At the ML-r²SCAN level, HoTmW<sub>2</sub>BrO<sub>8</sub>F (space group No. 1) shows a vibrational Helmholtz free energy at 100 K of 59.9 meV atom⁻¹.
At the ML-r²SCAN level, the Cs-Cu-Al compound CsCuAl<sub>3</sub> (space group No. 107) shows a vibrational Helmholtz free energy at 100 K of 27.6 meV atom⁻¹.
According to ML-r²SCAN, copper manganese chromium sulfide (CuMnCr<sub>4</sub>S<sub>8</sub>) (space group No. 216) has a vibrational Helmholtz free energy at 100 K of 42.5 meV atom⁻¹.
At the ML-r²SCAN level, dehydrated K-natrolite (K<sub>2</sub>Al<sub>2</sub>Si<sub>3</sub>O<sub>10</sub>) shows a vibrational Helmholtz free energy at 100 K of 85.9 meV atom⁻¹.
At the ML-r²SCAN level, LaMn2Sn2 (space group I4/mmm) shows a vibrational Helmholtz free energy at 100 K of 17.0 meV atom⁻¹.
According to ML-r²SCAN, Y<sub>3</sub>WSe<sub>6</sub>Cl<sub>3</sub> (space group No. 176) has a vibrational Helmholtz free energy at 100 K of 22.1 meV atom⁻¹.
At the ML-r²SCAN+rVV10 level, zinc mercury selenide (Zn<sub>3</sub>HgSe<sub>4</sub>) (space group No. 215) shows a vibrational Helmholtz free energy at 100 K of 18.6 meV atom⁻¹.
At the ML-r²SCAN level, BaS2O7 (space group P-1) shows a vibrational Helmholtz free energy at 100 K of 87.5 meV atom⁻¹.
According to ML-r²SCAN, Zr<sub>3</sub>ScMn<sub>3</sub>N<sub>10</sub>O<sub>3</sub> (space group No. 164) has a vibrational Helmholtz free energy at 100 K of 75.9 meV atom⁻¹.
At the ML-r²SCAN level, RbNiIO<sub>6</sub> (space group No. 149) shows a vibrational Helmholtz free energy at 100 K of 71.2 meV atom⁻¹.
At the ML-r²SCAN level, KTl3Cr2O8 (space group P-3m1) shows a vibrational Helmholtz free energy at 100 K of 49.4 meV atom⁻¹.
At the ML-r²SCAN level, Pd2C3O8 (space group P63mc) shows a vibrational Helmholtz free energy at 100 K of 105.9 meV atom⁻¹.
According to ML-r²SCAN+rVV10, tantalum bromide (TaBr<sub>5</sub>) (space group No. 2) has a vibrational Helmholtz free energy at 100 K of 12.6 meV atom⁻¹.
According to ML-r²SCAN+rVV10, cesium iridium hydride (Cs<sub>3</sub>Ir<sub>2</sub>H<sub>9</sub>) (space group No. 194) has a vibrational Helmholtz free energy at 100 K of 133.8 meV atom⁻¹.
At the ML-r²SCAN level, Zn3LaRhO6 (space group R-3c) shows a vibrational Helmholtz free energy at 100 K of 55.9 meV atom⁻¹.
At the ML-r²SCAN+rVV10 level, Zn2Ge2Sb3P (space group C2) shows a vibrational Helmholtz free energy at 100 K of 25.2 meV atom⁻¹.